Predictions of a model fitted to DFT.

amorphous Se96Al4 oxide by ML-DFT-r2SCAN (remark: a learned potential made the glass) => energy of formation (E_form) -1.47 eV/atom
glassy Si₀.₁₅As₀.₃Sb₀.₂S₀.₃₅ by ML-r2SCAN+D3 (remark: a learned potential made the glass) => energy of formation (E_form) -0.22 eV/atom
amorphous Mg59Si30Sc11 oxide by ML-DFT-r2SCAN (remark: a learned potential made the glass) => energy of formation (E_form) -3.01 eV/atom
glassy Ge₀.₁₃Se₀.₈₇ by ML-r2SCAN+D3 (remark: a learned potential made the glass) => energy of formation (E_form) -0.02 eV/atom
glassy Ga₀.₁₈As₀.₀₇Te₀.₇₅ by ML-r2SCAN+D3 (remark: a learned potential made the glass) => energy of formation (E_form) -0.06 eV/atom
amorphous As46Se42S12 by ML-r2SCAN+D3 (remark: a learned potential made the glass) => energy of formation (E_form) -0.02 eV/atom
glassy Ge₀.₁₈As₀.₁₁Se₀.₇₁ by ML-r2SCAN+D3 (remark: a learned potential made the glass) => energy of formation (E_form) -0.10 eV/atom
melt-quenched amorphous YSiLaOx (Y:Si:La = 43:40:17) by ML-DFT-r2SCAN (remark: a learned potential made the glass) => energy of formation (E_form) -3.47 eV/atom
glassy Y₀.₇₄Si₀.₂₆O₁.₆₃ by ML-DFT-r2SCAN (remark: a learned potential made the glass) => energy of formation (E_form) -3.47 eV/atom
amorphous Ge70Sr16Al14 oxide by ML-DFT-r2SCAN (remark: a learned potential made the glass) => energy of formation (E_form) -2.42 eV/atom
amorphous Al48Si46Sc6 oxide by ML-DFT-r2SCAN (remark: a learned potential made the glass) => energy of formation (E_form) -3.04 eV/atom
melt-quenched amorphous silicon strontium titanium oxide (Sr/(Si+Sr+Ti) = 0.17, Ti/(Si+Sr+Ti) = 0.05) by ML-DFT-r2SCAN (remark: a learned potential made the glass) => energy of formation (E_form) -3.00 eV/atom
glassy Y₀.₆₅Si₀.₁₉Al₀.₁₆O₁.₅₉₅ by ML-DFT-r2SCAN (remark: a learned potential made the glass) => energy of formation (E_form) -3.47 eV/atom
glassy silicon aluminum oxynitride (Al/(Si+Al) = 0.42, N/(N+O) = 0.21) by ML-DFT-r2SCAN (remark: a learned potential made the glass) => energy of formation (E_form) -2.53 eV/atom
amorphous La51Si39Ti10 oxynitride with 39% N by ML-DFT-r2SCAN (remark: a learned potential made the glass) => energy of formation (E_form) -2.59 eV/atom
glassy lanthanum silicon tantalum oxynitride (Si/(La+Si+Ta) = 0.33, Ta/(La+Si+Ta) = 0.21, N/(N+O) = 0.39) by ML-DFT-r2SCAN (remark: a learned potential made the glass) => energy of formation (E_form) -2.54 eV/atom
glassy Al₀.₄₇Y₀.₃₄Ge₀.₁₉O₁.₅₉₅ by ML-DFT-r2SCAN (remark: a learned potential made the glass) => energy of formation (E_form) -3.14 eV/atom
glassy La₀.₆Al₀.₂₂Si₀.₁₈O₁.₅₉ by ML-DFT-r2SCAN (remark: a learned potential made the glass) => energy of formation (E_form) -3.46 eV/atom
glassy Mg₀.₃₆Si₀.₃₆Al₀.₂₈O₁.₅ by ML-DFT-r2SCAN (remark: a learned potential made the glass) => energy of formation (E_form) -2.98 eV/atom
glassy Al₀.₄₈Si₀.₄₆Ti₀.₀₆O₁.₇₆ by ML-DFT-r2SCAN (remark: a learned potential made the glass) => energy of formation (E_form) -3.01 eV/atom
amorphous Si67Sr24Y9 oxide by ML-DFT-r2SCAN (remark: a learned potential made the glass) => energy of formation (E_form) -3.12 eV/atom
glassy Si₀.₃₂Sb₀.₁₆Te₀.₁₁Se₀.₄₁ by ML-r2SCAN+D3 (remark: a learned potential made the glass) => energy of formation (E_form) -0.17 eV/atom
glassy Si₀.₇₅La₀.₁₄Al₀.₀₇Mg₀.₀₄O₁.₈₅₅ by ML-DFT-r2SCAN (remark: a learned potential made the glass) => energy of formation (E_form) -3.04 eV/atom
amorphous As30Sb23Se47 by ML-r2SCAN+D3 (remark: a learned potential made the glass) => energy of formation (E_form) -0.05 eV/atom